Surrogate-model predictions

Formula; Method; Remark; Result
P-6m2 WC(10-11) on Pm-3m Sr3SnO(100); estimated r²SCAN+rVV10; -; ideal work of separation (W_sep) 2 J/m^2
In (101) deposited on Ni2B (101); estimated r²SCAN+rVV10; this method has passed no lab check, and failed one on pairs that react; separation work 2.7 J/m^2
Im-3m Ta(110) on P6222 NbGe2(10-10); estimated r²SCAN+rVV10; -; ideal work of separation (W_sep) 3.7 J/m^2
P21/c TlAsS2(001) on I-42d ZnSnAs2(100); estimated r²SCAN+rVV10; -; ideal work of separation (W_sep) 0.6 J/m^2